Values estimated by a neural network for materials that may not exist (not calculations):

ML-r2SCAN+rVV10 gives the Pd6Si2As(10-10) surface in P-62m a work function φ of 4.87 eV.
ML-r²SCAN predicts that a dilute Cu dopant in Y (yttrium) in P63/mmc has an enthalpy of solution from the pure element of 0.48 eV.
ML-r2SCAN+rVV10 with HSE06 band edges gives a film of bcc Cr(100) on monoclinic HfS3(001) (remark: this method failed a lab check) an n-type Schottky barrier of 0.17 eV.
ML-HSE06+SOC gives an In0.75Ga0.25As0.8125Sb0.1875/In0.0625Al0.9375As0.1875Sb0.8125 heterostructure on GaSb(001) (remark: this method failed a lab check) a valence band discontinuity ΔEv (positive if higher in In0.75Ga0.25As0.8125Sb0.1875) of 0.06 eV.